compound & space group & functional & states at Fermi level with spin-orbit coupling [per eV per atom] \\
\hline
GdNiIn2 & P-3m1 & ML-r2SCAN & 0.522 \\
Sr₂MgLi₃Sb₄ & P4̄m2 & ML-r²SCAN+rVV10 & 0.123 \\
Mg₂Nb₆ZnCN₂ & R3̄m & ML-r2SCAN & 0.414 \\
La2Pd3PtGa2 & P3m1 & ML-r2SCAN & 0.486 \\